Task: estimate the ML-DFT-r2SCAN result for monoclinic calcium technetium germanide CaTc2Ge2 (C2/m, #12).
Answer: G 53 GPa

Task: estimate the ML-DFT-r2SCAN result for monoclinic rhodium nickel antimonide Rh2Ni4Sb (C2/m, #12).
Answer: E_f -0.06 eV per atom

Q: What does ML-r²SCAN+rVV10 with HSE06 band edges give for cubic zirconia(111) covered by orthorhombic titanium monosilicide (001) (remark: this method failed a lab check)?
A: The n-type SBH is 1.04 eV.

Task: estimate the ML-r²SCAN+rVV10 result for a-(SiO2)0.8(WO3)0.2 (remark: a learned potential made the glass).
Answer: mass per unit volume 3.10 g/cc

Task: estimate the ML-r²SCAN with HSE06 band edges result for the interface between Ti3Au and Ga2AsP(001) (remark: this method failed a lab check).
Answer: n-type SBH 0.92 eV

Q: What does ML-DFT-r2SCAN give for tetragonal Ta-Ti-In-Pd compound Ta14Ti9In2Pd10 (I4/mmm, #139)?
A: The plasma frequency ω_p is 3.21 eV.

Q: What does ML-DFT-r2SCAN give for a-(ZnO)0.646(SnO2)0.246(WO3)0.082(In2O3)0.026 (remark: a learned potential made the glass)?
A: The static dielectric constant ε_0 is 15.1.

Task: estimate the ML-DFT-r2SCAN result for tetragonal molybdenum thallium phosphide Mo5Tl2P (I4/mcm, #140).
Answer: intrinsic resistivity at 300 K 90 uOhm cm